Surrogate-model predictions

formula	system	functional	remark	result
gallium nitride (GaN)	pair made of a Ta-for-Ga substitution and Cu at an interstitial site	estimated HSE06	shallow levels aren't counted	E(+3/+1) - E_VBM 1.92 eV
zircon-type hafnium silicate	pair made of a Fe-for-Hf substitution and a W-for-Si substitution	ML-predicted HSE06	-	binding energy Eb for p-type limit, EF = Ev (energy cost of separating the pair) -0.94 eV